Within ML-r2SCAN+rVV10, the Ga2Se3(010)/ScPt(110) interface (remark: this method failed a lab check) is found to have a work of separation of 1.58 J/m².

The (010) surface of Sc5Zr4N10 (C2/m) was studied in ML-BEEF-vdW, on RPBE's structures, where its adsorption energy of O by BEEF-vdW equals -0.25 eV.

Within ML-r2SCAN+rVV10, YNpBi3I3(112) surface (P4/mmm) is found to have a surface energy of 0.36 J/m².

MgSiF6 (magnesium fluorosilicate) (P-31c) was studied in ML-r2SCAN+U, where its hole mass equals 12.8 m_e.

LaGe/ZnO(000-1) was studied in ML-r2SCAN with HSE06 band edges (remark: this method failed a lab check), where its electron barrier equals -0.03 eV.

Within ML-HSE06 hybrid DFT, Ba4PdSe3 (Pm-3m) is found to have an electronic permittivity of 6.13.

Co5PuO7 (P2_1) was studied in ML-r2SCAN+U+rVV10, where its predicted band gap equals 0.92 eV.

La3ScAg2Au2 (P4mm) was studied in ML-r2SCAN meta-GGA, where its plasma frequency equals 3.77 eV.

Within ML-HSE06 hybrid DFT, C14H15ClO4S (P-1) is found to have a predicted band gap of 4.48 eV.

Within ML-r2SCAN meta-GGA, TiNb2Ru9 (P4/mmm) is found to have a plasma frequency of 5.93 eV.

Within ML-r2SCAN with HSE06 band edges, MoN on InP(001) (remark: this method failed a lab check) is found to have an electron barrier of 0.30 eV.

Within ML-r2SCAN meta-GGA, TiGeBi2O7 (P4mm) is found to have a bulk modulus of 101 GPa.